Neither calculated nor measured, every value below is a machine-learned model's estimate of what the named method would find. Some random noise has been added.

ML-estimated r2SCAN interfacial segregation energy for Se on the Si sublattice located at the Si(001)/Y5Ge3 boundary (remark: an idealized interface): -2.5 eV.
In this work, the interface segregation energy (lowest-energy interface site minus semiconductor bulk site) for H at an interstitial site sitting between the Er film and the Si(110) surface (remark: an idealized interface) at the ML-estimated r2SCAN level is about -2.4 eV.
The table lists the ML-estimated r2SCAN segregation energy (dopant energy at the best interface site minus that inside the semiconductor) for a single C interstitial at an interface site in the Y5Ge3/Si(001) stack (remark: an idealized interface) as about -3.3 eV.
For one Sc atom in an interstitial position at the buried interface of YGe-covered Si(001) (remark: an idealized interface), the interfacial dopant segregation energy at the ML-estimated r2SCAN level of theory is -1.71 eV.
